Properties predicted by machine learning for materials that may not exist (not calculations).

compound, symmetry, case, theory, electron work function [eV]
Pd2Rh, "Pnma, #62", (0 1 3)-oriented surface, ML-DFT (PBEsol), 5.24